Properties predicted by machine learning for known or invented materials (not first-principles results):

ML-r2SCAN meta-GGA gives Hf4InC2P in P-6m2 a plasma energy ħω_p (r2SCAN) of 3.75 eV.

ML-r2SCAN meta-GGA predicts that niobium beryllium silicide (Nb2BeSi3) in Amm2, No. 38 has a plasma frequency of 2.93 eV.

ML-r2SCAN meta-GGA predicts that intermetallic Ga13Co2 in Cmc21, No. 36 has a plasma frequency of 3.67 eV.

ML-r2SCAN meta-GGA predicts that intermetallic CaLa3Ag2 in Pmc21, No. 26 has a plasma frequency of 1.96 eV.

ML-r2SCAN meta-GGA predicts that FMgAg2 in Fm-3m, No. 225 has a plasma frequency of 6.16 eV.

ML-r2SCAN meta-GGA gives intermetallic La2CoAuZn in P21/m, No. 11 a plasma frequency of 2.37 eV.

ML-r2SCAN meta-GGA predicts that TaAuInAl in Pmmm has a plasma frequency of 4.93 eV.

ML-r2SCAN meta-GGA gives intermetallic HfGa2 in Cmmm, No. 65 a plasma frequency of 4.52 eV.

ML-r2SCAN meta-GGA gives ScZn11Ga in C2/m a plasma frequency of 5.50 eV.

ML-r2SCAN meta-GGA predicts that intermetallic Sr4PdPt2 in Cm, No. 8 has a plasma frequency of 1.90 eV.

ML-r2SCAN meta-GGA gives Sr3Ru2 in Cmmm a plasma frequency of 2.61 eV.

ML-r2SCAN meta-GGA gives intermetallic ZnNi2Sn4Ir2 in Cm, No. 8 a plasma frequency of 4.39 eV.

ML-r2SCAN meta-GGA predicts that Ba2PtAg3Sn4 in P-4m2 has a plasma frequency of 4.64 eV.

ML-r2SCAN meta-GGA predicts that intermetallic Zr3Co8Pt in P3m1, No. 156 has a plasma frequency of 2.27 eV.

ML-r2SCAN meta-GGA predicts that intermetallic GaCu6Ru6 in Immm, No. 71 has a plasma frequency of 3.94 eV.

ML-r2SCAN meta-GGA gives hafnium manganese cobalt boride (Hf2MnCo5B2) in P4/mbm, No. 127 a plasma frequency of 2.52 eV.

ML-r2SCAN meta-GGA gives intermetallic CuAu4ZnAl2 in R-3m, No. 166 a plasma frequency of 8.31 eV.

ML-r2SCAN meta-GGA gives intermetallic Pt2RhAl in Fmmm, No. 69 a plasma frequency of 3.94 eV.

ML-r2SCAN meta-GGA gives intermetallic Mn6Al2GaAg3 in P-6m2, No. 187 a plasma frequency of 2.96 eV.

ML-r2SCAN meta-GGA gives intermetallic YMnCo4 in F-43m, No. 216 a plasma frequency of 4.04 eV.

ML-r2SCAN meta-GGA predicts that intermetallic Ca5Zn2Sn in I4/mcm, No. 140 has a plasma frequency of 2.48 eV.

ML-r2SCAN meta-GGA gives Mn2V2CrNiAs8 in R3m, No. 160 a plasma frequency of 2.33 eV.

ML-r2SCAN meta-GGA gives Eu14Mn4Tl3Zn14As25 in I-42m, No. 121 a plasma frequency of 0.74 eV.

ML-r2SCAN+rVV10 predicts that intermetallic La3CoBi in Pnma, No. 62 has a plasma frequency of 1.74 eV.